Machine-learning estimates, not calculations

Calculations on the monoclinic Pt5Se4 (001)/hexagonal TiSe (10-10) interface with ML-r2SCAN+rVV10 yield an ideal work of separation (W_sep) of 0.74 J/m2.